Neural-network predictions for real and hypothetical materials (not simulated directly)

| Crystal | Space group | System | Functional | Remark | Result |
|---|---|---|---|---|---|
| HfZr3Mn7Os | P-3m1 | - | ML-hybrid DFT (HSE06) | - | predicted band-gap energy 0.00 eV |
| orthorhombic Cu3P4S3Br3 | Pnma | Te at the Br position (Te_Br) | ML-r²SCAN with HSE06 band edges | further charges may be stable | (0/-) thermodynamic transition level above the valence band edge 1.44 eV |
| MnIrGa | Pnma | Ir and Ga on each other's sites, charge: 0 | ML-DFT (r2SCAN) | - | close anti-site pair energy 1.29 eV |
| film of rhombohedral GaF3(01-12) on orthorhombic Ta3N5(110) | - | - | ML-r²SCAN+rVV10 | this method failed a lab check | work per unit area to separate the interface into two free surfaces 1.15 J/m² |
| triclinic Ca2Zn2Ge2MoO11 | P-1 | at 300 K | ML-DFT (r2SCAN) | - | lattice thermal conductivity κl in the absence of isotopic disorder 1.90 W/m·K |
| rhombohedral Ta3WC3 | R3m | (11-20) slab | ML-RPBE | - | RPBE adsorption energy of H -0.94 eV |
| GaAs/Si heterostructure on a (001) Si substrate | - | - | ML-HSE06 + spin-orbit coupling | this method failed a lab check | valence-band edge of GaAs above that of Si 0.53 eV |
| monoclinic C6H4GaO2Cl | C2/c | - | ML-r²SCAN+rVV10 | - | hole effective mass mp* 6.9 m_0 |